Machine-learning estimates, not calculations

Calculations on the As-Br pair (AsTe–BrTe) in zinc-blende cadmium telluride with ML-predicted HSE yield a binding energy E_b (As(Te)^{1-} + Br(Te)^{1+} -> (As(Te)-Br(Te))^{0}, positive = bound) of 0.38 eV.